Estimates, from a fitted model

Columns: ML-estimated Debye temperature [K]; ML-estimated Young's modulus [GPa]; ML-estimated bulk modulus [GPa]; ML-estimated total thermal conductivity [W/mK]; ML-estimated formation enthalpy per atom [eV per atom]
Ca2H4N6Na2O14: 320 33.7 27.5 1.40 -1.01
P1.6Y0.4O5: 450 71 45.4 2.54 -2.70
Sr0.05Ba1.95NiCu2Se2O2: 220 87 63 1.43 -1.50
Cu6Hf3Mn2 (Pmmn): 300 151 131 15.7 -0.17
As2Ni2ZnZr (I-42d): 330 144 125 2.32 -0.67
P7W3: 550 308 221 17.1 -0.41
AgKS: 220 41.0 32.6 1.07 -0.79
AuGe3Sr: 260 79 76 28.1 -0.41
IrLiSi: 320 156 136 13.6 -0.69
Ca2O6V5 (I4/mmm): 600 234 162 6.5 -2.47
Ba2MnAs2O9: 320 75 67 2.14 -2.28
CrSnS3: 270 63 46.2 1.53 -0.72
FePWO7: 400 109 85 3.65 -2.17
Fe2.64GeTe1.8Se0.2: 220 64 43.5 4.30 -0.17
ZnTiPt2Sb2: 250 123 124 3.04 -0.71
SmGa2Ir2: 220 114 147 20.9 -0.74
SmNi2B2C: 460 202 184 25.6 -0.49
PrSn4As12: 240 71 53 3.63 -0.24
B2LaPt2: 260 144 166 15.6 -0.73
Ho4NiSi: 230 86 63 1.14 -0.55
As2Ni3: 320 131 141 15.1 -0.31
ScSbP: 330 115 77 16.0 -0.89
Sr4HoB3S10: 280 55 42.0 0.94 -1.63
BMo4Ti9: 370 160 156 11.8 -0.19
Hg3Nd2O6: 210 76 89 1.86 -2.00
Sr2CuTe0.27Mo0.73O6: 390 142 128 2.01 -2.34
Nd0.97La0.03: 160 40.8 32.3 10.3 -0.05
In4LaOV2 (P4/mmm): 260 116 94 2.67 -0.70
Cu2FeGd: 250 89 90 15.8 -0.10
NbP2: 600 280 181 17.0 -0.77
IrMn2Ti: 360 217 182 10.7 -0.45
As3Pt: 320 174 147 9.7 -0.41